Compound & Theory & Remark & n-type Schottky barrier [eV] \\
\hline
Ag(100) [Fm3̄m] on ZnSnP₂(100) [I4̄2d] & ML-r2SCAN+rVV10 with HSE06 band edges & this method failed a lab check & 1.04 \\